Machine-learning estimates, not calculations

Within ML-estimated r2SCAN+rVV10, the Ta₂N(0001)/Hf₂S(0001) interface is found to have an interfacial work of separation of 4.98 J m⁻². P6/mmm YCu5(10-10) on Fm-3m Pb(111) was studied in ML-estimated r2SCAN+rVV10, where its interfacial work of separation equals 1.82 J m⁻². the CaNb₂O₄(100)/NiO(100) interface was studied in ML-estimated r2SCAN+rVV10, where its interfacial work of separation equals 1.19 J m⁻². Within ML-estimated r2SCAN+rVV10, an Ag(001) coating on LaOBr(001) (remark: this method failed a lab check: a work of adhesion's change between two substrates) is found to have an interfacial work of separation of 0.43 J m⁻². the Ti₂AlC(0001)/InBr(110) interface was studied in ML-estimated r2SCAN+rVV10 (remark: this method failed a lab check: work of separation), where its interfacial work of separation equals 2.39 J m⁻². the Rh(100)/CoSi₂(110) interface was studied in ML-estimated r2SCAN+rVV10, where its interfacial work of separation equals 4.83 J m⁻². C2/c Y2SiO5(11-1) on R-3m KLaTe2(0001) was studied in ML-estimated r2SCAN+rVV10, where its interfacial work of separation equals 0.7 J m⁻². Within ML-estimated r2SCAN+rVV10, Pm-3n W(100) on P-6m2 TaN(10-10) is found to have an interfacial work of separation of 3.71 J m⁻². La(111) on NbC(110) (rock salt structure) was studied in ML-estimated r2SCAN+rVV10 (remark: this method has passed no lab check, and failed one on pairs that react), where its interfacial work of separation equals 3.84 J m⁻². an Au(111) coating on α-cristobalite-type SiO₂(001) was studied in ML-estimated r2SCAN+rVV10 (remark: this method failed a lab check: a work of adhesion's change between two substrates), where its interfacial work of separation equals 0.98 J m⁻². Within ML-estimated r2SCAN+rVV10, the CuS(0001)/FeNi(101) interface is found to have an interfacial work of separation of 2.78 J m⁻². Within ML-estimated r2SCAN+rVV10, P4/nmm PrOI(001) on F-43m AlAs(100) is found to have an interfacial work of separation of 0.35 J m⁻².